Predictions of a model fitted to DFT for materials that may not exist (not simulated directly).

When Nb2WMo2O14 (Pbcn) is calculated with ML-r2SCAN + spin-orbit coupling, the valence spin splitting is 0.00 meV.

We ran ML-r2SCAN + spin-orbit coupling on triclinic Cs<sub>5</sub>K<sub>4</sub>YCdCl<sub>14</sub> (P-1, No. 2) and found that its r2SCAN gap with the coupling is 4.89 eV.

We ran ML-HSEsol on rhombohedral aluminum tin telluride Al<sub>4</sub>SnTe<sub>8</sub> (R3m, No. 160) and found that its estimated band gap with spin-orbit coupling is 0.07 eV.

When monoclinic ordered Fr<sub>2</sub>K<sub>0.5</sub>Rb<sub>0.5</sub>Sb<sub>0.5</sub>As<sub>0.5</sub> (Cc, No. 9) (T/K = 300) is calculated with ML-r2SCAN, the frequency below which heat is carried (90%) is 69.2 cm-1.

We ran ML-r2SCAN+U and HSE06 on monoclinic NdB<sub>3</sub>AsP<sub>3</sub>O<sub>14</sub> (Cm, No. 8) and found that its ionic permittivity is 6.4.

When trigonal Nb<sub>2</sub>Po<sub>3</sub> (P3m1, No. 156) is calculated with ML-r2SCAN+rVV10, the highest plasma frequency is 1.82 eV.

When orthorhombic Fe<sub>2</sub>Co<sub>2</sub>CuSb<sub>2</sub>O<sub>12</sub> (Fdd2, No. 43) is calculated with ML-r2SCAN+U, the hole mass (along c) is 6.1 m_e.

When triclinic Ni-Ru-Au compound Ni<sub>3</sub>Ru<sub>2</sub>Au<sub>2</sub> (P-1, No. 2) is calculated with ML-r2SCAN, the size of the spin polarisation at Fermi level is 18.9 %.

When Ca2LaO6Ru (C2/m) is calculated with ML-r2SCAN+U shifted to the HSE06 gap, the birefringence at long wavelengths is 0.052.

When a cubic ScS (100)/monoclinic V<sub>2</sub>O<sub>5</sub> (001) Schottky contact is calculated with ML-r2SCAN+rVV10 with HSE06 band edges (remark: this method failed a lab check), the hole barrier is 2.54 eV.

We ran ML-r2SCAN+U on SrNbMnFeO6 (R3) and found that its mean phonon frequency is 324 cm-1.

We ran ML-r2SCAN+rVV10 on a-Ge-Se-Sb (28 at.% Se and 17 at.% Sb, balance Ge) (remark: a learned potential made the glass) and found that its mean coordination is 3.3.

When tetragonal Ga-Cu-Rh-Au compound Ga<sub>8</sub>Cu<sub>3</sub>Rh<sub>2</sub>Au<sub>2</sub> (P4mm, No. 99) is calculated with ML-r2SCAN, the interband ε2 (0.75 eV) is 58.

When trigonal Ta<sub>3</sub>Nb<sub>3</sub>V<sub>3</sub>ReSi<sub>2</sub> (P3m1, No. 156) is calculated with ML-r2SCAN, the colour CIELAB (L*) is 80.2.

We ran ML-r2SCAN+rVV10 on amorphous indium silicon tungsten gallium oxide (In<sub>0.53</sub>Si<sub>0.28</sub>W<sub>0.15</sub>Ga<sub>0.04</sub>O<sub>1.865</sub>) (remark: a learned potential made the glass) and found that its mean bond length is 1.975 Å.

When tetragonal palladium copper antimonide PdCuSb (P4/nmm, No. 129) is calculated with ML-r2SCAN, the elastic constant (C66) is 27.8 GPa.